None of the values below was calculated or measured; each is a machine-learned estimate of what the named method would yield. Some random noise has been added.

The short answer is that the surrogate HSE06 neutral complex binding energy for O occupying one Si site next to substitutional Ca in Si (Fd-3m) is about 3.53 eV.
Q: What is the surrogate HSE06 association energy (energy released on pairing, with all species neutral) for germanium containing Nb on the Ge sublattice and vanadium occupying one Ge site as nearest neighbours? A: 1.29 eV.
[surrogate HSE06] The pair binding strength (energy by which the neutral pair lies below its separate neutral constituents) for Ge (Fd-3m) with substitutional Mg on the Ge site sitting right next to interstitial Ta is 1.97 eV.
Our surrogate HSE06 estimate of the defect binding energy (pair and separate parts all uncharged, positive means bound) for Li on a host lattice site and Co at a site normally held by Si on neighbouring sites in Si is 1.8 eV.
[surrogate HSE06] The defect-defect binding energy for a pair of adjacent defects in SiGe, ordered as zinc blende (the real alloy is random) comprising In at a site normally held by Si and Cr substituting for Si (remark: all defects neutral) is 0.5 eV.
For Ca at a site normally held by Si and an interstitial Mo atom side by side in Si, surrogate HSE06 gives the complex binding energy (sum of the two neutral formation energies minus that of the neutral pair) as 2.6 eV.
Result for a substitutional La atom with the Ru_i defect as its nearest neighbour in Si (remark: all defects neutral), surrogate HSE06 level, defect-defect binding energy: about 2.2 eV.
Q: What is the surrogate HSE06 pairing energy (isolated neutral defects minus neutral pair, positive if bound) for Ti at an interstitial site and a substitutional Sn atom in adjacent positions in the germanium lattice? A: about 0.58 eV.
For the pairing energy (isolated neutral defects minus neutral pair, positive if bound) for a pair of adjacent defects in SiGe, ordered as zinc blende (the real alloy is random) comprising a single Ru interstitial and the Nb_Si substitutional defect, the surrogate HSE06 value is 1.3 eV.
